1. WSeO4 (space group #9): ML-DFT-r2SCAN static dielectric constant 20.8
2. TiLi2S3 (space group #70), Mn_{Li} center: an ML model of the study of a defect (r²SCAN+rVV10, against HSE06's band edges) (remark: further charges may be stable) defect's formation energy in mid-gap, under the growth that favours it -0.74 eV
3. NbIr3 on InAlAs2(110): ML-DFT-r2SCAN interface energy 1.20 J/m²
4. BWO3(OH)3 (space group P63), (11-20) surface: ML-r²SCAN+rVV10 surface energy 0.48 J/m2
5. Pd2Ca4Sb3F2 (space group I4/mmm): ML-r²SCAN+rVV10 bulk modulus 63 GPa
6. amorphous Cr88Mg7Si5 oxide: ML-DFT-r2SCAN (remark: a learned potential made the glass) static dielectric constant 10.1
7. AlMgLiS3 (space group #9): ML-r²SCAN+rVV10 bulk modulus 51.1 GPa
8. NbCoO4 (space group #12), Ti_{Nb} center: ML-DFT-HSE06 (remark: further charges may be stable) transition level above valence band (0/-1) 0.82 eV